Estimated by a model fitted to DFT

Formula & Theory & Remark & Work of separation [J/m²] \\
\hline
Rh(111) on TiSi2(001) (C54 structure) & ML-predicted r2SCAN+rVV10 & this method has passed no lab check, and failed one on pairs that react & 4.97 \\
Ce(001)–SnO(001) (litharge type) interface & ML-predicted r2SCAN+rVV10 & this method failed a lab check: a work of adhesion's change between two substrates & 0.92 \\
rhombohedral SrCN₂(112̄0) covered by rhombohedral CdCl₂(0001) & ML-predicted r2SCAN+rVV10 & - & 0.31 \\
cubic CoSi₂(111) covered by monoclinic Hf₂Te(001) & ML-predicted r2SCAN+rVV10 & - & 1.53 \\
chalcopyrite AgAlTe₂(101) covered by hexagonal Mg(101̄0) & ML-predicted r2SCAN+rVV10 & this method failed a lab check: work of separation & 0.94 \\
orthorhombic TlI(010) covered by cubic NdB₆(111) & ML-predicted r2SCAN+rVV10 & this method failed a lab check: work of separation & 0.49 \\
P4/nmm ZrSiSe(001) on P4/nmm AgLaOS(001) & ML-predicted r2SCAN+rVV10 & this method failed a lab check: work of separation & 0.76 \\
PbFCl-type BaHBr(001) covered by β-W(100) & ML-predicted r2SCAN+rVV10 & this method failed a lab check: work of separation & 0.7 \\
trigonal Nd₂O₂Se(0001) covered by monoclinic Ni₃Sn₄(100) & ML-predicted r2SCAN+rVV10 & this method failed a lab check: work of separation & 1.36 \\
mullite-type Bi₂Al₄O₉(100) covered by tetragonal Bi₂O₂Se(103) & ML-predicted r2SCAN+rVV10 & - & 0.37 \\
L12 VRh₃(100) covered by hexagonal Mg(101̄1) & ML-predicted r2SCAN+rVV10 & - & 3.25 \\
rhombohedral LaCuO₃(011̄2) covered by fcc Al(100) & ML-predicted r2SCAN+rVV10 & - & 7.21 \\
Pm-3m SrTl(110) on R3m MoS2(0001) & ML-predicted r2SCAN+rVV10 & this method failed a lab check: work of separation & 0.93 \\
I-42d CuBS2(101) on Fm-3m RbBr(110) & ML-predicted r2SCAN+rVV10 & - & 0.47 \\
rhombohedral BiAlO₃(112̄0) covered by orthorhombic VB(010) & ML-predicted r2SCAN+rVV10 & this method failed a lab check: work of separation & 3.52 \\
C40 NbGe₂(101̄0) covered by hexagonal Nb₃S₄(101̄0) & ML-predicted r2SCAN+rVV10 & - & 2.3 \\
cubic ThN(100) covered by tetragonal Ir₃Si(001) & ML-predicted r2SCAN+rVV10 & - & 3.92 \\
β-NaN₃(112̄0) covered by orthorhombic Cu₃Ge(001) & ML-predicted r2SCAN+rVV10 & this method failed a lab check: work of separation & 0.45 \\
Pm-3m ScRh3(110) on Cmcm HfGe2(010) & ML-predicted r2SCAN+rVV10 & - & 4.7 \\
rhombohedral LaAlO₃(112̄0) covered by rhombohedral Ti₅Al₂C₃(0001) & ML-predicted r2SCAN+rVV10 & this method failed a lab check: work of separation & 2.52 \\
monoclinic Pt₃Si(110) covered by rock-salt HoAs(100) & ML-predicted r2SCAN+rVV10 & - & 2.2 \\
hexagonal Hf(101̄1) covered by cubic TiC(100) & ML-predicted r2SCAN+rVV10 & - & 3.83 \\
Be(0001)–Ti-terminated Ti₂SnC(0001) (211 MAX type) interface & ML-predicted r2SCAN+rVV10 & this method has passed no lab check, and failed one on pairs that react & 4.22 \\
orthorhombic BaPd(010) covered by cubic TiIr₃(111) & ML-predicted r2SCAN+rVV10 & - & 2.01 \\
B2 TiRe(100) covered by hexagonal Dy(101̄0) & ML-predicted r2SCAN+rVV10 & - & 3.84 \\
tetragonal Ga₂Te₅(101) covered by GaSe(0001) [P6₃/mmc] & ML-predicted r2SCAN+rVV10 & - & 0.2 \\
B2 VTc(111) covered by cubic TbHg(100) & ML-predicted r2SCAN+rVV10 & - & 3.7 \\
orthorhombic SrZrO₃(010) covered by cubic RuAl(110) & ML-predicted r2SCAN+rVV10 & this method failed a lab check: work of separation & 1.65 \\
Rh(111)–YVO₄(100) (zircon type) interface & ML-predicted r2SCAN+rVV10 & this method failed a lab check: a work of adhesion's change between two substrates & 1.11 \\
tetragonal TiH₂(101) covered by hexagonal TaSi₂(0001) & ML-predicted r2SCAN+rVV10 & - & 2.85 \\
P63/mmc NiSb(0001) on R-3m RbErO2(10-14) & ML-predicted r2SCAN+rVV10 & this method failed a lab check: work of separation & 1.39 \\
orthorhombic Sb₂S₃(100) covered by tetragonal ZnSiAs₂(110) & ML-predicted r2SCAN+rVV10 & - & 0.36 \\